{"compound": "NaTl2In3F12", "space_group": "R-3m", "method": "ML-r²SCAN", "valence-band hole effective mass [m₀]": 12.3}
{"compound": "HgAg2Cl4", "space_group": "Cmmm, no. 65", "method": "ML-r2SCAN+rVV10, averaged at 300 K", "⟨m_h*⟩ [m₀]": 1.16}
{"compound": "NaTmS2O8", "space_group": "C2/m, no. 12", "method": "ML-r²SCAN", "valence-band hole effective mass [m₀]": 4.2}
{"compound": "PaSc2Ag2Se6", "space_group": "C2/m, no. 12", "method": "ML-r2SCAN+rVV10", "valence-band hole effective mass [m₀]": 15.7}
{"compound": "S6H9F6NdO9", "space_group": "P-1, no. 2", "method": "ML-r2SCAN+rVV10", "valence-band hole effective mass [m₀]": 13.7}
{"compound": "Ba4RaSr4PbS10", "space_group": "I4", "method": "ML-r2SCAN+rVV10", "valence-band hole effective mass [m₀]": 1.65}
{"compound": "ZnAs2H4F16", "space_group": "P2_1/c, no. 14", "method": "ML-r2SCAN+rVV10", "valence-band hole effective mass [m₀]": 18.2}
{"compound": "Pb3Al6I16Br8", "space_group": "C2, no. 5", "method": "ML-r2SCAN+rVV10", "valence-band hole effective mass [m₀]": 4.7}
{"compound": "PtCuSr3O6", "space_group": "C2/c, no. 15", "method": "ML-r²SCAN", "valence-band hole effective mass [m₀]": 5.1}
{"compound": "CuSrAsSe2S", "space_group": "Cmcm, no. 63", "method": "ML-r²SCAN", "valence-band hole effective mass [m₀]": 1.01}
{"compound": "Fe2CsF5", "space_group": "Cmcm, no. 63", "method": "ML-r²SCAN", "valence-band hole effective mass [m₀]": 39}
{"compound": "C14H15NO2", "space_group": "P-1, no. 2", "method": "ML-r2SCAN+rVV10", "valence-band hole effective mass [m₀]": 9.0}